Predictions of a model fitted to DFT for known or invented materials (not calculations):

ML-hybrid DFT (HSE06) run on BiInS2 in P3m1, Gd on Bi's site (remark: further charges may be stable; 4f levels left out) finished: transition level ε(0/−) measured from the VBM = 0.87 eV
ML-r²SCAN+rVV10 with HSE06 band edges run on LuSbSe3 in R3m, Mg_Lu (remark: further charges may be stable) finished: transition level ε(0/−) measured from the VBM = 0.01 eV